Cu2InGaS4 (I-4); ML-r²SCAN; isochoric specific heat capacity (298 K) 0.412 J/(g K)
LiRhGeS4 (Imma, No. 74); ML-r²SCAN; isochoric specific heat capacity (298 K) 0.493 J/(g K)
MgY2PdO5 (P4/mbm); ML-r²SCAN; isochoric specific heat capacity (298 K) 0.457 J/(g K)
Ca2SnIrO6 (P21/c); ML-r²SCAN; isochoric specific heat capacity (298 K) 0.408 J/(g K)
Ni5In3 (Cmmm, No. 65); ML-r²SCAN; isochoric specific heat capacity (298 K) 0.295 J/(g K)
Zn5In3Ga2P5Se5 (Pmm2, No. 25); ML-r2SCAN+rVV10; isochoric specific heat capacity (298 K) 0.336 J/(g K)
BaZn3(TeO3)4 (C2, No. 5); ML-r²SCAN; isochoric specific heat capacity (298 K) 0.386 J/(g K)
FeZn3S4 (P-43m, No. 215); ML-r²SCAN; isochoric specific heat capacity (298 K) 0.475 J/(g K)
Y8InAl7O24 (P-1); ML-r²SCAN; isochoric specific heat capacity (298 K) 0.526 J/(g K)
CuGeTe (Pnma); ML-r²SCAN; isochoric specific heat capacity (298 K) 0.272 J/(g K)
Gd2Ti2O5As2 (I4/mmm, No. 139); ML-r²SCAN; isochoric specific heat capacity (298 K) 0.359 J/(g K)
ZnSO4 (Pnma, No. 62); ML-r²SCAN; isochoric specific heat capacity (298 K) 0.599 J/(g K)
CaCo2Ge3Te2Se5 (P-1); ML-r2SCAN+rVV10; isochoric specific heat capacity (298 K) 0.300 J/(g K)
NaY4Np2O6F11 (Fdd2); ML-r²SCAN; isochoric specific heat capacity (298 K) 0.437 J/(g K)
C8H8I2NO2Rh (P-1, No. 2); ML-r2SCAN+rVV10; isochoric specific heat capacity (298 K) 0.491 J/(g K)
Na2MnSe2 (Ibam); ML-r²SCAN; isochoric specific heat capacity (298 K) 0.460 J/(g K)